Estimates, from a fitted model

Columns: ML-estimated band gap [eV]; ML-estimated thermal conductivity κ [W/(m K)]
Ga0.94Co0.06N = 2.9 33.9
Cd2.7Be0.3As2 = 0.38 1.56
Bi3IO8 = 2.4 1.33
Mg0.66Zn2.34AsN = 1.0 2.82
Rb2Mg3Te4 = 3.1 1.02
Pb0.43Ge0.2Se0.8Te0.57 = 0.65 0.50
Tl6OBr4 (P4/mnc, #128) = 2.2 0.331
Ho2Se3 = 2.0 1.98
MgGeO2.97In0.03 = 5.6 9.7
Pnna Cs2Nb4S11 = 1.4 1.20
Tb4Ti(TeO)4 (C2/m, #12) = 0.12 1.60
Cs2MnSiSe4 = 2.6 0.80
Ba3AlInSb3P = 0.78 0.93
Mn2Ga1.6Al0.4O5 = 3.6 4.26
TaTl2AgSe4 = 1.7 0.384
In0.6Ga0.4Ge = 0.51 10.8
LiYGa4O8 = 4.9 4.75
Sr0.03Eu0.97Te = 2.1 2.16
Ba2Zn0.96Cd0.04SbP = 0.9 0.95
BaSi2As2O8 = 4.8 2.16
Al4SnS1.4Se5.6 = 2.9 1.08
Si0.9Sn0.1C = 2.5 90
MnH4Ge2O6 = 4.0 2.15
MgAlLaS4 = 3.5 1.31